Estimates for ideal, clean interfaces

AcH2(110) (Fm-3m) covered by Ti3InN(110) (Pm-3m) by ML-r2SCAN+rVV10 => work of separation 2.32 J/m²
Y2S3(10-1) (P21/m) covered by Al(110) (Fm-3m) by ML-r2SCAN+rVV10 (remark: this method failed a lab check: work of separation) => work of separation 0.65 J/m²
TaVO5(100) (Pnma) covered by CuAu(001) (P4/mmm) by ML-r2SCAN+rVV10 (remark: this method failed a lab check: work of separation) => work of separation 0.85 J/m²
Rb2TeCl6(100) (Fm-3m) covered by KNdS2(0001) (R-3m) by ML-r2SCAN+rVV10 => work of separation 0.51 J/m²
Pd(111) (Fm-3m) covered by Mo2C(111) (Pbcn) by ML-r2SCAN+rVV10 => work of separation 4.21 J/m²
Sn(101) (I41/amd) covered by Nb5Se4(100) (I4/m) by ML-r2SCAN+rVV10 => work of separation 0.43 J/m²
I41md NbP(001) on P-3m1 TiTe2(0001) by ML-r2SCAN+rVV10 => work of separation 2.15 J/m²
W(110) (Im-3m) covered by TbMg(111) (Pm-3m) by ML-r2SCAN+rVV10 => work of separation 3.19 J/m²
Si(110) (Fd-3m) covered by YTaO4(001) (P2/c) by ML-r2SCAN+rVV10 => work of separation 1.23 J/m²
TiAl3(101) (I4/mmm) covered by Co(111) (Fm-3m) by ML-r2SCAN+rVV10 => work of separation 3.62 J/m²
Li(110) deposited on GaPO4(01−12) by ML-r2SCAN+rVV10 (remark: this method failed a lab check: a work of adhesion's change between two substrates) => work of separation 2.36 J/m²
BaSiN2(010) (Cmce) covered by HfGe2(010) (Cmcm) by ML-r2SCAN+rVV10 (remark: this method failed a lab check: work of separation) => work of separation 0.85 J/m²
Pnma PtSi(011) on Pbcm PbO(100) by ML-r2SCAN+rVV10 (remark: this method failed a lab check: work of separation) => work of separation 0.49 J/m²
TiN(100) (Fm-3m) covered by HfIr3(100) (Pm-3m) by ML-r2SCAN+rVV10 => work of separation 3.25 J/m²
CaI2(0001) (P-3m1) covered by KLaTe2(0001) (R-3m) by ML-r2SCAN+rVV10 => work of separation 0.15 J/m²
RuO2(101) (P42/mnm) covered by Bi(0001) (R-3m) by ML-r2SCAN+rVV10 => work of separation 0.67 J/m²